Surrogate-model predictions

| crystal | symmetry | system | functional | result |
|---|---|---|---|---|
| garnet Al5Y3O12 | Ia-3d | interstitial vanadium diffusion, 1+ charge state | ML-predicted r²SCAN | migration barrier 1.05 eV |
| SiC | P63mc | Hf migration by the vacancy mechanism, 4H, on Si's site, paired with a vacancy of Si, charge -2 | ML-r2SCAN | migration energy 3.66 eV |
| zinc-blende ZnTe | - | Y_Zn–V_Zn pair in the -1 charge state | ML-r2SCAN | hopping barrier for long-range diffusion 1.52 eV |
| AlAs | - | S in interstitial configuration in charge state +1, zinc-blende | ML-HSE06 | migration energy 1.38 eV |